# Predictions of a model fitted to DFT for materials that may not exist (not calculations)

At the ML-r²SCAN level, Ba3Cu4Mo5Nb6Zn3 in P-62m, no. 189 shows a plasma frequency of 2.5 eV. According to ML-r²SCAN, Cr4Ir5V in P4/mmm, no. 123 has a plasma frequency of 4.7 eV. At the ML-r²SCAN level, BaTi3GeSi in P-6m2 shows a plasma frequency of 2.4 eV. At the ML-r²SCAN level, Si3Ti7 in Im-3m, no. 229 shows a plasma frequency of 2.3 eV.